crystal	theory	remark	ΔE$_{f}$ [eV atom⁻¹]
glassy (La$_{2}$O$_{3}$)$_{0.346}$(ZrO$_{2}$)$_{0.338}$(Ta$_{2}$O$_{5}$)$_{0.125}$(TiO$_{2}$)$_{0.191}$	ML-r²SCAN+rVV10	a learned potential made the glass	-3.61
a-Hf$_{61}$In$_{16}$Sb$_{23}$ (at.%)	ML-r²SCAN+rVV10	a learned potential made the glass	-0.26
glassy (Al$_{2}$O$_{3}$)$_{0.46}$(MgO)$_{0.336}$(SiO$_{2}$)$_{0.204}$	ML-r²SCAN+rVV10	a learned potential made the glass	-3.13
glassy (SiO$_{2}$)$_{0.722}$(Al$_{2}$O$_{3}$)$_{0.183}$(GeO$_{2}$)$_{0.095}$	ML-r²SCAN+rVV10	a learned potential made the glass	-2.90
glassy Ga$_{14}$S$_{86}$ (at.%)	ML-r²SCAN+rVV10	a learned potential made the glass	-0.14
glassy (HfO$_{2}$)$_{0.765}$(Al$_{2}$O$_{3}$)$_{0.216}$(La$_{2}$O$_{3}$)$_{0.019}$	ML-r²SCAN+rVV10	a learned potential made the glass	-3.58
glassy H$_{28}$N$_{12}$Si$_{60}$ (mass density 2.412 g cm⁻³)	ML-r²SCAN+rVV10	a learned potential made the glass	0.00
a-Zn$_{52}$W$_{48}$ (at.%)	ML-r2SCAN	a learned potential made the glass	0.36
glassy Ga$_{10}$Ge$_{41}$Se$_{49}$ (at.%)	ML-r²SCAN+rVV10	a learned potential made the glass	-0.23
amorphous Si67Sr24B9 oxynitride with 42% N	ML-r²SCAN+rVV10	a learned potential made the glass	-2.21
glassy B$_{2}$O$_{3}$–Y$_{2}$O$_{3}$–Al$_{2}$O$_{3}$ (64 mol% B$_{2}$O$_{3}$, 31 mol% Y$_{2}$O$_{3}$, 5 mol% Al$_{2}$O$_{3}$)	ML-r²SCAN+rVV10	a learned potential made the glass	-3.04
glassy H$_{32}$N$_{8}$Si$_{60}$ (mass density 2.014 g cm⁻³)	ML-r²SCAN+rVV10	a learned potential made the glass	0.04